Estimated by a model fitted to DFT

{"formula": "tetragonal SnO", "case": "migration of the manganese interstitial, charge state +2", "xc": "ML-estimated r²SCAN", "migration barrier [eV]": 0.64}